C₉Br₁₁Cl₃N₆Pa [P2₁/m, #11]
functional: ML-r2SCAN+rVV10
estimated band gap: 0.8 eV